We used a machine-learned model to estimate what the named method would give for every value below; these are not calculations or measurements. Some random noise has been added.

If you need the relaxed separation work for the interface between Ir(111) and BaO-terminated BaSnO3(001) containing sulfur at a dose of 1.3e15 cm^-2 (remark: not checked against measurements), ML-estimated r2SCAN gives about 0.3 J/m2.
The ML-estimated HSE06 number for the binding energy (positive if they attract) (between neutral defects) of a chromium atom occupying a cerium lattice site adjacent to a phosphorus atom occupying an oxygen lattice site in ceria (CeO2) is 4.0 eV.
If ML-estimated r²SCAN+rVV10 is used for a film of Sn(100) on Mo2N(101) with 7.9e14 oxygen atoms per square centimetre at the interface (remark: this method has passed no lab check, and failed one on pairs that react), the resulting relaxed separation work is 1.30 J/m2.
ML-estimated HSE06 | the Cd-Ru pair (Cd_Si–Ru_Si) in zinc-blende Si0.5Ge0.5 (#216, long-range-ordered alloy) | complex binding energy for neutral defects (energy cost of separating the pair) | 0.2 eV
